Surrogate-model predictions

[ML-predicted r2SCAN] 4H-silicon carbide (space group P63mc, no. 186), F–vacancy pair moving on the Si sublattice, q=+1: migration barrier = 6.86 eV
[ML-predicted r2SCAN] ZnTe (space group F-43m), W migration by the interstitial mechanism, zinc-blende, charge +1: migration barrier = 1.09 eV
[ML-estimated r2SCAN] wurtzite gallium nitride (space group P63mc, no. 186), W interstitial migration, q=0: migration barrier = 1.54 eV
[ML-predicted HSE06] bulk 2H-tungsten disulfide (space group P63/mmc, no. 194), Li interstitial migration, q=+1: migration barrier = 0.51 eV
[ML-r2SCAN] diamond-cubic carbon (space group Fd-3m, no. 227), Cr–vacancy pair moving on the C sublattice, q=+2: migration barrier = 8.67 eV
[estimated r2SCAN] ordered zinc-blende In0.5Ga0.5As (space group P-4m2, no. 115), H interstitial migration, q=-1: migration barrier = 0.72 eV
[surrogate r2SCAN] TiO2 (space group I41/amd), Ge migration by the interstitial mechanism, anatase, charge +2: migration barrier = 1.08 eV
[estimated r2SCAN] Ge (space group Fd-3m), Cd migration by the vacancy mechanism, diamond-cubic, on Ge's site, paired with a vacancy of Ge, charge +2: migration barrier = 0.92 eV